Surrogate-model predictions

ML-predicted HSE06 run on 4H-silicon carbide (space group P6₃mc, #186), defect pair of an antimony-for-carbon substitution and a vanadium-for-carbon substitution (remark: shallow levels aren't counted) finished: (3+/2+) charge transition level above the VBM = 0.05 eV
ML-HSE06 run on monoclinic hafnium oxide, Va_{O}–Beᵢ center finished: association energy ((Va_{O}-Beᵢ)⁰ formed from Va_{O}⁰ + Beᵢ⁰, energy cost of separating the pair) = 1.1 eV